These calculated values have been blurred a little, so none is exact.

In approximate r²SCAN, the substitutional impurity energy on the germanium site in the second atomic plane of Si<sub>0.75</sub>Ge<sub>0.25</sub>, referenced to the principal interface site associated with S in place of Ge or Si at the interface of Si0.75Ge0.25 on Si(110) (1.19×10¹⁴ per cm²) (remark: the alloy is an ordered stand-in) is -0.01 eV.
In this work, the energy of the substitutional solute deep inside the Si region, relative to the primary interface site for Mg replacing Ge or Si at the interface between Ge and the Si(001) substrate (areal density 1.69 × 10¹⁴ cm⁻²) at the approximate r²SCAN level is about 1.0 eV.
For the energy of the substitutional solute deep inside the Ge region, relative to the primary interface site for phosphorus occupying the germanium site at the interface of GaAs grown on (110)-oriented germanium (areal density 1.46 × 10¹⁴ cm⁻²), the approximate r²SCAN value is 0.17 eV.
Evaluating the energy at the As site in bulk GaAs relative to the main interface site for Bi substituting for As at the AlAs/GaAs(001) heterointerface (areal density 1.56 × 10¹⁴ cm⁻²) with approximate r²SCAN gives -0.04 eV.
Next is interstitial Na at the GaAs/Ge(110) interface (areal density 1.46 × 10¹⁴ cm⁻²), where approximate HSE puts the interstitial energy in the GaAs interior with respect to the main interface site at 0.2 eV.
For Ge in place of Ga or In at the interface of In0.5Ga0.5P on GaAs(001) (1.56×10¹⁴ per cm²), approximate r²SCAN gives the substitutional impurity energy on the gallium site in the second atomic plane of GaAs, referenced to the principal interface site as about 0.02 eV.
Property: energy for Si-site substitution in the second atomic layer of Si with respect to the main interfacial site; system: C in place of Ge or Si at the interface of Si0.75Ge0.25 on Si(001) (1.69×10¹⁴ per cm²) (remark: the alloy is an ordered stand-in); approximate HSE value: -0.04 eV.
The interstitial energy in the Si<sub>0.5</sub>Ge<sub>0.5</sub> interior with respect to the main interface site obtained with approximate r²SCAN for interstitial Li at the Si<sub>0.5</sub>Ge<sub>0.5</sub>/Si(001) interface (areal density 1.69 × 10¹⁴ cm⁻²) (remark: the alloy is an ordered stand-in) is 0.0 eV.
Applied to interstitial Li at the GaAs/Ge(110) interface (areal density 1.46 × 10¹⁴ cm⁻²), approximate HSE gives the interstitial energy in the germanium interior with respect to the main interface site as about 0.01 eV.
The approximate r²SCAN value of the substitutional impurity energy on the silicon site in the second atomic plane of Si<sub>0.5</sub>Ge<sub>0.5</sub>, referenced to the principal interface site for substitutional In on Ge or Si sites at the Si<sub>0.5</sub>Ge<sub>0.5</sub>/Si(110) interface (areal density 1.19 × 10¹⁴ cm⁻²) (remark: the alloy is an ordered stand-in) is 0.01 eV.
When O substituting for As at the AlAs/GaAs(001) heterointerface (areal density 1.56 × 10¹⁴ cm⁻²) (remark: a nearly equal site gives another shift) is treated with approximate HSE, the substitutional impurity energy on the arsenic site in the second atomic plane of AlAs, referenced to the principal interface site is about -0.04 eV.
[approximate r²SCAN] The energy at the Si site in bulk Si<sub>0.5</sub>Ge<sub>0.5</sub> relative to the main interface site for substitutional Ga on Ge or Si sites at the Si<sub>0.5</sub>Ge<sub>0.5</sub>/Ge(001) interface (areal density 1.55 × 10¹⁴ cm⁻²) (remark: the alloy is an ordered stand-in) is about 0.20 eV.
The ΔE vs. main interface site (As site, In<sub>0.5</sub>Ga<sub>0.5</sub>As atomic layer 1) obtained with approximate HSE for C replacing As or P at the interface of In<sub>0.5</sub>Ga<sub>0.5</sub>As grown on InP(001) (areal density 1.43 × 10¹⁴ cm⁻²) is about 0.04 eV.
The approximate r²SCAN data give the E(In site, 7th InP atomic layer) − E(main interface site) for Zn replacing Ga or In at the interface of In<sub>0.5</sub>Ga<sub>0.5</sub>As grown on InP(001) (areal density 1.43 × 10¹⁴ cm⁻²) as about 0.2 eV.
For Si replacing Al, Ga or In at the interface of In<sub>0.5</sub>Al<sub>0.5</sub>P grown on (001) In<sub>0.5</sub>Ga<sub>0.5</sub>P (areal density 1.55 × 10¹⁴ cm⁻²), the energy at the In site in bulk In<sub>0.5</sub>Al<sub>0.5</sub>P relative to the main interface site at the approximate r²SCAN level of theory is about 0.13 eV.
